crystal	functional	remark	result
amorphous Al$_{0.8}$Ho$_{0.2}$O$_{1.5}$/4H-SiC interface	ML-r²SCAN with hybrid band edges	a learned potential made the glass; this method failed a lab check; 4f levels left out	ΔE$_{c}$ (Al$_{0.8}$Ho$_{0.2}$O$_{1.5}$ relative to 4H-SiC) 0.90 eV
amorphous Zn0.6Pr0.4O0.73N0.31 on monolayer MoS2	ML-r²SCAN with hybrid band edges	a learned potential made the glass; this method failed a lab check; 4f levels left out	ΔE$_{c}$ (Zn$_{0.6}$Pr$_{0.4}$O$_{0.73}$N$_{0.31}$ relative to MoS$_{2}$) 1.74 eV
amorphous SrN$_{0.26}$O$_{0.61}$/4H-SiC interface	ML-r²SCAN with hybrid band edges	a learned potential made the glass; this method failed a lab check	ΔE$_{c}$ (Sr$_{1}$O$_{0.61}$N$_{0.26}$ relative to 4H-SiC) -1.04 eV
amorphous Ho$_{0.7}$Al$_{0.3}$O$_{1.5}$/4H-SiC interface	ML-r²SCAN with hybrid band edges	a learned potential made the glass; this method failed a lab check; 4f levels left out	ΔE$_{c}$ (Ho$_{0.7}$Al$_{0.3}$O$_{1.5}$ relative to 4H-SiC) 0.39 eV
amorphous Ge$_{0.6}$Mg$_{0.4}$O$_{1.6}$/Si$_{3}$Ge interface	ML-r²SCAN with hybrid band edges	a learned potential made the glass; this method failed a lab check	ΔE$_{c}$ (Ge$_{0.6}$Mg$_{0.4}$O$_{1.6}$ relative to Si$_{3}$Ge) 0.86 eV
amorphous Zr$_{0.9}$Sr$_{0.1}$O$_{1.9}$/Si interface	ML-r²SCAN with hybrid band edges	a learned potential made the glass; this method failed a lab check	ΔE$_{c}$ (Zr$_{0.9}$Sr$_{0.1}$O$_{1.9}$ relative to Si) 1.25 eV
amorphous La$_{0.6}$Si$_{0.4}$O$_{1.46}$N$_{0.16}$/Ge$_{7}$Sn interface	ML-r²SCAN with hybrid band edges	a learned potential made the glass; this method failed a lab check	ΔE$_{c}$ (La$_{0.6}$Si$_{0.4}$O$_{1.46}$N$_{0.16}$ relative to Ge$_{7}$Sn) 3.44 eV
amorphous Ca$_{0.8}$Mg$_{0.2}$O$_{1.11}$Zn$_{0.12}$/GaN interface	ML-r²SCAN with hybrid band edges	a learned potential made the glass; this method failed a lab check	ΔE$_{c}$ (Ca$_{0.8}$Mg$_{0.2}$O$_{1.11}$Zn$_{0.12}$ relative to GaN) 0.88 eV
amorphous Sc$_{0.6}$Bi$_{0.4}$O$_{1.5}$/GaN interface	ML-r²SCAN with hybrid band edges	a learned potential made the glass; this method failed a lab check	ΔE$_{c}$ (Sc$_{0.6}$Bi$_{0.4}$O$_{1.5}$ relative to GaN) 0.81 eV
amorphous B0.8Ga0.2O1.5 on InAs	ML-r²SCAN with hybrid band edges	a learned potential made the glass; this method failed a lab check	ΔE$_{c}$ (B$_{0.8}$Ga$_{0.2}$O$_{1.5}$ relative to InAs) 4.47 eV
amorphous Ta$_{0.7}$Al$_{0.3}$O$_{2.2}$/4H-SiC interface	ML-r²SCAN with hybrid band edges	a learned potential made the glass; this method failed a lab check	ΔE$_{c}$ (Ta$_{0.7}$Al$_{0.3}$O$_{2.2}$ relative to 4H-SiC) 0.43 eV
amorphous Al$_{2}$Sn$_{2}$O$_{7}$/1L MoTe$_{2}$ interface	ML-r²SCAN with hybrid band edges	a learned potential made the glass; this method failed a lab check	ΔE$_{c}$ (Al$_{2}$Sn$_{2}$O$_{7}$ relative to MoTe$_{2}$) -0.70 eV
amorphous Ti$_{0.9}$N$_{0.1}$O$_{2.05}$/GaN interface	ML-r²SCAN with hybrid band edges	a learned potential made the glass; this method failed a lab check	ΔE$_{c}$ (Ti$_{0.9}$N$_{0.1}$O$_{2.05}$ relative to GaN) 0.62 eV
amorphous B$_{0.8}$Si$_{0.2}$O$_{1.6}$/1L WS$_{2}$ interface	ML-r²SCAN with hybrid band edges	a learned potential made the glass; this method failed a lab check	ΔE$_{c}$ (B$_{0.8}$Si$_{0.2}$O$_{1.6}$ relative to WS$_{2}$) 3.30 eV
amorphous Hf$_{0.8}$Ga$_{0.2}$O$_{1.63}$N$_{0.18}$/GaSb interface	ML-r²SCAN with hybrid band edges	a learned potential made the glass; this method failed a lab check	ΔE$_{c}$ (Hf$_{0.8}$Ga$_{0.2}$O$_{1.63}$N$_{0.18}$ relative to GaSb) 1.97 eV
amorphous TaScO$_{4}$/4H-SiC interface	ML-r²SCAN with hybrid band edges	a learned potential made the glass; this method failed a lab check	ΔE$_{c}$ (TaScO$_{4}$ relative to 4H-SiC) 0.43 eV
amorphous Al$_{0.7}$Ti$_{0.3}$O$_{1.2}$N$_{0.3}$/InGaSb$_{2}$ interface	ML-r²SCAN with hybrid band edges	a learned potential made the glass; this method failed a lab check	ΔE$_{c}$ (Al$_{0.7}$Ti$_{0.3}$O$_{1.2}$N$_{0.3}$ relative to InGaSb$_{2}$) 2.00 eV
amorphous Tm0.8Nb0.2O1.7 on GaN	ML-r²SCAN with hybrid band edges	a learned potential made the glass; this method failed a lab check; 4f levels left out	ΔE$_{c}$ (Tm$_{0.8}$Nb$_{0.2}$O$_{1.7}$ relative to GaN) 1.28 eV
amorphous TbN$_{0.14}$O$_{1.29}$/1L MoTe$_{2}$ interface	ML-r²SCAN with hybrid band edges	a learned potential made the glass; this method failed a lab check; 4f levels left out	ΔE$_{c}$ (Tb$_{1}$O$_{1.29}$N$_{0.14}$ relative to MoTe$_{2}$) 2.57 eV
amorphous Sc$_{0.9}$Ta$_{0.1}$O$_{1.6}$/AlGaAs$_{2}$ interface	ML-r²SCAN with hybrid band edges	a learned potential made the glass; this method failed a lab check	ΔE$_{c}$ (Sc$_{0.9}$Ta$_{0.1}$O$_{1.6}$ relative to AlGaAs$_{2}$) 1.18 eV
amorphous Lu$_{0.6}$Ta$_{0.4}$O$_{1.9}$/1L MoS$_{2}$ interface	ML-r²SCAN with hybrid band edges	a learned potential made the glass; this method failed a lab check	ΔE$_{c}$ (Lu$_{0.6}$Ta$_{0.4}$O$_{1.9}$ relative to MoS$_{2}$) 2.43 eV
amorphous Si$_{0.6}$Al$_{0.4}$O$_{1.8}$/In$_{2}$AsP interface	ML-r²SCAN with hybrid band edges	a learned potential made the glass; this method failed a lab check	ΔE$_{c}$ (Si$_{0.6}$Al$_{0.4}$O$_{1.8}$ relative to In$_{2}$AsP) 4.48 eV
amorphous Ho2O3 on GaN	ML-r²SCAN with hybrid band edges	a learned potential made the glass; this method failed a lab check; 4f levels left out	ΔE$_{c}$ (Ho$_{2}$O$_{3}$ relative to GaN) 1.23 eV
amorphous La$_{0.7}$Si$_{0.3}$O$_{1.2}$N$_{0.3}$/4H-SiC interface	ML-r²SCAN with hybrid band edges	a learned potential made the glass; this method failed a lab check	ΔE$_{c}$ (La$_{0.7}$Si$_{0.3}$O$_{1.2}$N$_{0.3}$ relative to 4H-SiC) 0.83 eV
amorphous Ge$_{0.9}$La$_{0.1}$O$_{1.19}$N$_{0.51}$/4H-SiC interface	ML-r²SCAN with hybrid band edges	a learned potential made the glass; this method failed a lab check	ΔE$_{c}$ (Ge$_{0.9}$La$_{0.1}$O$_{1.19}$N$_{0.51}$ relative to 4H-SiC) -0.17 eV
amorphous Ga$_{0.6}$Al$_{0.4}$O$_{1.5}$/Si interface	ML-r²SCAN with hybrid band edges	a learned potential made the glass; this method failed a lab check	ΔE$_{c}$ (Ga$_{0.6}$Al$_{0.4}$O$_{1.5}$ relative to Si) 0.01 eV
amorphous Y0.8Ti0.2O1.6 on monolayer WS2	ML-r²SCAN with hybrid band edges	a learned potential made the glass; this method failed a lab check	ΔE$_{c}$ (Y$_{0.8}$Ti$_{0.2}$O$_{1.6}$ relative to WS$_{2}$) 2.80 eV
amorphous Be0.8Ti0.2O1.2 on GaN	ML-r²SCAN with hybrid band edges	a learned potential made the glass; this method failed a lab check	ΔE$_{c}$ (Be$_{0.8}$Ti$_{0.2}$O$_{1.2}$ relative to GaN) 1.57 eV
amorphous Y$_{0.6}$Er$_{0.4}$O$_{1.5}$/4H-SiC interface	ML-r²SCAN with hybrid band edges	a learned potential made the glass; this method failed a lab check; 4f levels left out	ΔE$_{c}$ (Y$_{0.6}$Er$_{0.4}$O$_{1.5}$ relative to 4H-SiC) -0.13 eV
amorphous Si$_{0.6}$La$_{0.4}$O$_{1.8}$/InAs interface	ML-r²SCAN with hybrid band edges	a learned potential made the glass; this method failed a lab check	ΔE$_{c}$ (Si$_{0.6}$La$_{0.4}$O$_{1.8}$ relative to InAs) 4.32 eV
amorphous Er0.7Tm0.3O0.91N0.39 on SiGe	ML-r²SCAN with hybrid band edges	a learned potential made the glass; this method failed a lab check; 4f levels left out	ΔE$_{c}$ (Er$_{0.7}$Tm$_{0.3}$O$_{0.91}$N$_{0.39}$ relative to SiGe) 1.46 eV
amorphous Al0.7Sn0.3O1.65 on GaN	ML-r²SCAN with hybrid band edges	a learned potential made the glass; this method failed a lab check	ΔE$_{c}$ (Al$_{0.7}$Sn$_{0.3}$O$_{1.65}$ relative to GaN) 0.44 eV